Output of a DFT surrogate for possibly hypothetical materials (not calculations):

When hexagonal Nb2GaC(0001) on top of monoclinic LaNbO4(110) is calculated with ML-r2SCAN+rVV10 with HSE06 band edges (remark: this method failed a lab check), the n-SBH is 1.1 eV.
We ran ML-r2SCAN+rVV10 with HSE06 band edges on trigonal SiTe2(0001) on top of cubic SnTe(100) (remark: this method failed a lab check) and found that its n-SBH is 0.6 eV.
When bcc Na(111) on top of hexagonal GaN(0001)A, lattice match 3 is calculated with ML-r2SCAN+rVV10 with HSE06 band edges (remark: this method failed a lab check), the n-SBH is 1.0 eV.
We ran ML-r2SCAN+rVV10 with HSE06 band edges on trigonal Ta2C(0001) on top of cubic CuI(110) (remark: this method failed a lab check) and found that its n-SBH is 1.1 eV.
When I4/mcm Ta2Ni(101) on P-4m2 Ga2AsP(100) [zincblende (110)] is calculated with ML-r2SCAN+rVV10 with HSE06 band edges (remark: this method failed a lab check), the n-SBH is 1.0 eV.
We ran ML-r2SCAN+rVV10 with HSE06 band edges on Fm-3m Pt(100) on R3m KBrO3(11-20) (remark: this method failed a lab check) and found that its n-SBH is 1.8 eV.
When I41/amd YSi2(103) on Im-3 IrP3(100) is calculated with ML-r2SCAN+rVV10 with HSE06 band edges (remark: this method failed a lab check), the n-SBH is 1.1 eV.
We ran ML-r2SCAN+rVV10 with HSE06 band edges on monoclinic Pd5B2(100) on top of tetragonal BaHfN2(001) (remark: this method failed a lab check) and found that its n-SBH is 1.0 eV.